Machine-learning estimates for possibly hypothetical materials (not simulated directly)

[ML-HSE] La2Y2Si3O12 [P1]: predicted E_g = 6.57 eV